Machine-learning estimates, not calculations

{"formula": "diamond cubic Si", "case": "N interstitial defect adjacent to a Si self-interstitial", "xc": "surrogate HSE06", "pair binding energy (positive = bound) for EF = Ev + Eg/2 [eV]": 3.37}
{"formula": "monoclinic ZrO2", "sg": "P21/c", "case": "Li on Zr's site next to Zn on Zr's site", "xc": "surrogate HSE06", "pair binding energy (positive = bound) for Fermi level at the host's own trapped hole's level [eV]": 0.72}
{"formula": "InGaZnO4", "sg": "P2/m", "case": "Al on Ga's site next to Ca on In's site, an ordered alloy", "xc": "ML-HSE06", "pair binding energy (positive = bound) for (Al_{Ga}-Ca_{In})^• from Al_{Ga}^× + Ca_{In}^• [eV]": 0.02}
{"formula": "theta-Al2O3", "case": "Cl interstitial defect adjacent to a vanadium interstitial defect", "xc": "ML-HSE06", "pair binding energy (positive = bound) for neutral defects [eV]": 2.47}
{"formula": "baddeleyite-type HfO2", "case": "Be at the Hf position adjacent to Mn at the Hf position", "xc": "ML-predicted HSE06", "pair binding energy (positive = bound) for n-type limit, EF = Ec [eV]": -0.87}
{"formula": "4H-CSi", "case": "O at the C position adjacent to Sn at the C position", "xc": "ML-estimated HSE06", "pair binding energy (positive = bound) for neutral defects [eV]": 1.39}
{"formula": "alpha-quartz O2Si", "sg": "P3_221, #154", "case": "Cd at the Si position adjacent to a F interstitial defect", "xc": "surrogate HSE06", "pair binding energy (positive = bound) for (Cd_{Si}-F_{i})′′ from Cd_{Si}′ + F_{i}′ [eV]": 0.22}
{"formula": "wurtzite GaN", "sg": "P6_3mc, #186", "case": "In at the Ga position adjacent to Na at the Ga position", "xc": "estimated HSE06", "pair binding energy (positive = bound) for (In_{Ga}-Na_{Ga})^× from In_{Ga}^× + Na_{Ga}^× [eV]": 0.04}
{"formula": "A-type La2O3", "case": "Cu interstitial defect adjacent to a Ni interstitial defect", "xc": "ML-predicted HSE06", "pair binding energy (positive = bound) for (Cu_{i}-Ni_{i})′ from Cu_{i}′ + Ni_{i}^× [eV]": 0.56}
{"formula": "wurtzite AlN", "case": "As at the N position adjacent to Mg at the Al position", "xc": "estimated HSE06", "pair binding energy (positive = bound) for (As_{N}-Mg_{Al})^•• from As_{N}^•• + Mg_{Al}^× [eV]": 2.02}
{"formula": "2H-MoS2", "case": "Br at the S position adjacent to Ga at the Mo position", "xc": "ML-estimated HSE06", "pair binding energy (positive = bound) for p-type limit, EF = Ev [eV]": 0.58}
{"formula": "HfZrO4", "sg": "Pc", "case": "Ta on Hf's site next to Ti on Hf's site, an ordered alloy", "xc": "surrogate HSE06", "pair binding energy (positive = bound) for (Ta_{Hf}-Ti_{Hf})′′′′ from Ta_{Hf}′′′ + Ti_{Hf}′ [eV]": -0.18}
{"formula": "beta-Ga2O3", "case": "La at the Ga position adjacent to a Li interstitial defect", "xc": "ML-estimated HSE06", "pair binding energy (positive = bound) for neutral defects [eV]": 0.14}
{"formula": "alpha-quartz GeO2", "sg": "P3_121, #152", "case": "Te at the O position adjacent to Zr at the Ge position", "xc": "surrogate HSE06", "pair binding energy (positive = bound) for (Te_{O}-Zr_{Ge})^•• from Te_{O}^•• + Zr_{Ge}^× [eV]": 1.07}
{"formula": "tetragonal rutile O2Sn", "case": "N at the O position adjacent to Y at the Sn position", "xc": "ML-predicted HSE06", "pair binding energy (positive = bound) for (N_{O}-Y_{Sn})′ from N_{O}^× + Y_{Sn}′ [eV]": -0.16}
{"formula": "periclase (MgO)", "case": "H interstitial defect adjacent to a Mn interstitial defect", "xc": "ML-predicted HSE06", "pair binding energy (positive = bound) for (H_{i}-Mn_{i})^• from H_{i}^• + Mn_{i}^× [eV]": 0.99}